{"compound": "Y2MnAl3S8", "space_group": "R-3m", "method": "ML-r2SCAN", "states at Fermi level [per eV per atom]": 0.154}
{"compound": "MgPd2Au5", "space_group": "Pbam", "method": "ML-r2SCAN", "states at Fermi level [per eV per atom]": 0.249}